Surrogate-model predictions

Q: What does ML-predicted r²SCAN+rVV10 give for triclinic Nb2Se9 (010) with a tetragonal TiAl (101) overlayer (remark: this method failed a lab check: work of separation)?
A: The work of separation (WoS) is 2.2 J/m^2.